Neural-network predictions for real and hypothetical materials (not first-principles results).

Within ML-hybrid DFT (HSE06), O$_{4}$SbZn in P2/c is found to have a predicted band gap E$_{g}$ of 0.90 eV.

Within ML-G0W0 with spin-orbit coupling, TiCu4O6 in P2/m is found to have a predicted band gap E$_{g}$ of 1.73 eV.

AuPa(AsO4)2 in C2/m was studied in ML-hybrid DFT (HSE06), where its predicted band gap E$_{g}$ equals 3.23 eV.

Within ML-hybrid DFT (HSE06), K$_{2}$LiN$_{3}$Sn$_{3}$ in P4$_{2}$/ncm is found to have a predicted band gap E$_{g}$ of 1.67 eV.

Within ML-hybrid DFT (HSE06), SrHfV2O8 in P21/c is found to have a predicted band gap E$_{g}$ of 4.71 eV.

Within ML-hybrid DFT (HSE06), K8Ca6Ag2AsBr13N2 in P-1, no. 2 is found to have a predicted band gap E$_{g}$ of 2.44 eV.

Within ML-hybrid DFT (HSE06), Ra6Pu2Sc3CoO18 in Fm-3m is found to have a predicted band gap E$_{g}$ of 2.63 eV.

Within ML-hybrid DFT (HSE06), AsGe$_{2}$Te in R3m is found to have a predicted band gap E$_{g}$ of 0.00 eV.